Estimates for ideal, clean interfaces

formula	method	remark	work of separation (WoS) [J m-2]
orthorhombic TlF (100) covered by rhombohedral LaCuO3 (10-14)	surrogate r2SCAN+rVV10	this method failed a lab check: work of separation	0.49
fluorite CaF2 (111) covered by rock-salt LiH (100)	surrogate r2SCAN+rVV10	-	0.37